Calculated results with some random noise added

Compound, System, Theory, Remark, Result
ZB InP, nearest-neighbor pair of a vacancy on the In site and O at a P site, approximate HSE06, O_P–v_In can rearrange into a lower defect; v_In can rearrange into a lower defect, binding energy of the pair in charge state -2 1.93 eV
ZnTe, "diffusing Br interstitials with charge +1, zinc-blende", approximate r2SCAN, "The final single points moved r2SCAN's barrier by -0.15 eV, so it depends on the k-points, or on which electronic state a run finds", diffusion barrier (in all three dimensions) 0.38 eV